Machine-learning estimates, not calculations

ZnS (F-43m), La migration by the vacancy mechanism, zinc-blende, on Zn's site, paired with a vacancy of Zn, charge -1
functional: estimated hybrid DFT (HSE06)
migration barrier: 1.79 eV

LiTaO3 (R3c), Se migration by the vacancy mechanism, rhombohedral, on O's site, paired with a vacancy of O, charge +2
functional: estimated hybrid DFT (HSE06)
migration barrier: 2.41 eV

alpha-quartz silicon dioxide, P replacing O next to interstitial O
functional: ML-hybrid DFT (HSE06)
binding energy of the complex for Fermi level at the conduction band minimum (energy released on pairing): -0.64 eV

β-silicon nitride (#176), As replacing N next to C replacing N
functional: surrogate hybrid DFT (HSE06)
binding energy of the complex for As_N^{+2} + C_N^{+1} → (As_N-C_N)^{+3} (energy released on pairing): 0.73 eV

wurtzite gallium(III) nitride (#186), C replacing Ga next to F at an interstitial site
functional: ML-predicted hybrid DFT (HSE06)
binding energy of the complex for C_Ga^{+1} + F_i^{-1} → (C_Ga-F_i)^{0} (energy released on pairing): 1.48 eV

4H-silicon carbide, Hf hopping between interstitial positions, singly positive
functional: surrogate DFT (r2SCAN)
migration barrier: 2.16 eV

bixbyite In2O3 (Ia-3), Ag on In's site next to a vacancy of In
functional: ML-estimated hybrid DFT (HSE06)
remark: shallow levels aren't counted
(+2/+1) thermodynamic transition level above the valence band edge: 0.27 eV

beta-gallium(III) oxide, Fe replacing Ga next to Ti replacing Ga
functional: estimated hybrid DFT (HSE06)
binding energy of the complex for Fermi level in the middle of the gap (energy released on pairing): 0.05 eV

alpha-aluminum oxide, Zn replacing Al next to Mn at an interstitial site
functional: ML-estimated hybrid DFT (HSE06)
binding energy of the complex for Zn_Al^{0} + Mn_i^{+4} → (Zn_Al-Mn_i)^{+4} (energy released on pairing): 1.11 eV

cubic diamond (carbon), Co at an interstitial site next to N at an interstitial site
functional: ML-estimated hybrid DFT (HSE06)
binding energy of the complex for neutral defects (energy released on pairing): 3.99 eV

m-hafnia, Y replacing Hf next to a Hf vacancy
functional: ML-estimated hybrid DFT (HSE06)
binding energy of the complex for Y_Hf^{-1} + V_Hf^{-2} → (Y_Hf-V_Hf)^{-3} (energy released on pairing): 0.09 eV

zinc-blende gallium(III) phosphide, vacancy-assisted diffusion of substitutional Ni on Ga sites, doubly negative
functional: ML-estimated DFT (r2SCAN)
migration barrier: 2.23 eV

wurtzite AlN (P63mc), La on Al's site next to interstitial Li
functional: ML-hybrid DFT (HSE06)
binding energy of the complex for La_Al^{0} + Li_i^{+1} → (La_Al-Li_i)^{+1} (energy released on pairing): 0.3 eV

SrTiO3 (I4/mcm), As migration by the interstitial mechanism, tetragonal, charge +5
functional: surrogate DFT (r2SCAN)
migration barrier: 1.84 eV

zinc-blende gallium antimonide, Te replacing Sb next to Y replacing Ga
functional: surrogate hybrid DFT (HSE06)
binding energy of the complex for Te_Sb^{+1} + Y_Ga^{0} → (Te_Sb-Y_Ga)^{+1} (energy released on pairing): 0.21 eV

c-silicon, substitutional Ag dopant next to a substitutional Ba dopant
functional: estimated hybrid DFT (HSE06)
binding energy of the complex for Ag_Si^{0} + Ba_Si^{0} → (Ag_Si-Ba_Si)^{0} (energy released on pairing): 2.31 eV